Sc3TiCu12 (P4/mmm, No. 123) was studied in ML-r2SCAN meta-GGA, where its interband ε2 (0.5 eV) equals 64.

Within ML-r2SCAN meta-GGA, Sr3Ca3Si2Ni21 (P-4, No. 81) is found to have an interband ε2 (0.5 eV) of 82.